Learned estimates of DFT results for possibly hypothetical materials.

When Rb2U2W2O13 (P-1) is calculated with ML-DFT-HSE06, the estimated bandgap energy is 3.9 eV.

We ran ML-DFT-HSE06 on W7MoS16 (tungsten molybdenum sulfide) (Pm) and found that its estimated bandgap energy is 1.5 eV.

When Zn6TiO8 (C2/m) is calculated with ML-DFT-HSE06, the estimated bandgap energy is 3.3 eV.

When C12H16NiO2Te8 (P-1) is calculated with ML-DFT-HSE06, the estimated bandgap energy is 0.5 eV.

When SrGaSbO5 (C2/c) is calculated with ML-DD-r²SCANH with spin-orbit coupling, the estimated bandgap energy is 5.6 eV.

When Ca2MgSc6CS8 (C2/m) is calculated with ML-DFT-HSE06, the estimated bandgap energy is 0.0 eV.

When C18H20CoN4O6 (P-1) is calculated with ML-DFT-HSE06, the estimated bandgap energy is 3.5 eV.

When CdV2O6 (Pbcn) is calculated with ML-DFT-HSE06, the estimated bandgap energy is 3.6 eV.

When Li3ZrCl7 (lithium zirconium chloride) (Cm) is calculated with ML-evGW0, the estimated bandgap energy is 6.7 eV.

We ran ML-DFT-HSE06 on lithium calcium silicate (I-42m) and found that its estimated bandgap energy is 7.2 eV.

When Cd7V9O16 (cadmium vanadium oxide) (P-1) is calculated with ML-DFT-HSE06, the estimated bandgap energy is 0.0 eV.

We ran ML-G0W0 with spin-orbit coupling on Cs3AuI2 (P-3m1) and found that its estimated bandgap energy is 4.8 eV.

We ran ML-DFT-HSE06 on VBaSbO6 (P-31c) and found that its estimated bandgap energy is 3.0 eV.

When BaAc2WO7 (R-3m) is calculated with ML-DFT-HSE06, the estimated bandgap energy is 4.2 eV.

When lanthanum oxyiodide (P4/nmm) is calculated with ML-GW (G0W0@r²SCAN), the estimated bandgap energy is 5.6 eV.

We ran an ML model of an optimally tuned hybrid with spin-orbit coupling on BiRuO4 (bismuth ruthenium oxide) (P31m) and found that its estimated bandgap energy is 1.1 eV.